Rough figures, taken from calculations and perturbed at random

approximate HSE gives a V_O-Si_Hf pair in m-hafnia (remark: some electrons of Si_Hf–v_O(-4) may be the host's own; some electrons of Si_Hf(-2) may be the host's own) a binding energy (positive if they attract) (Fermi level at the conduction band's bottom) of 1.33 eV. approximate HSE gives the complex formed by vanadium at the silicon position and magnesium at the silicon position in 4H-silicon carbide a binding energy (positive if they attract) (Mg_Si(-1) + vanadium_Si(+1) → Mg_Si–vanadium_Si(0)) of 1.08 eV. approximate HSE gives Ta on Zr's site next to interstitial O in monoclinic ZrO2 [P21/c] (remark: Ta_Zr–O_i(+1) is lower with its parts further apart) a binding energy (positive if they attract) (Ta_Zr(+1) + O_i(0) → Ta_Zr–O_i(+1)) of 0.3 eV. approximate HSE predicts that a Ti_Hf-C_O pair in monoclinic HZO (HfZrO4) [Pc] (an ordered alloy) (remark: the host may rearrange around C_O–Ti_Hf(+4); the host may rearrange around C_O(+4)) has a binding energy (positive if they attract) (C_O(+4) + Ti_Hf(0) → C_O–Ti_Hf(+4)) of 0.75 eV. approximate HSE predicts that a Mg_Al-Ca_Al pair in wurtzite aluminum nitride has a transition level below conduction band (+1/0) of 4.97 eV. approximate HSE gives a Cr_i-Au_Si pair in diamond cubic silicon [Fd-3m] a binding energy (positive if they attract) (Fermi level at the conduction band's bottom) of 1.68 eV. approximate HSE gives a Cu_i-C_O pair in α-aluminum oxide [R-3c] (remark: C_O–Cu_i(+8) may not be converged; C_O–Cu_i(+7) may not be converged; the host may rearrange around C_O–Cu_i(+7); a level of C_O–Cu_i may be missing) a transition level above valence band (+8/+7) of 0.81 eV.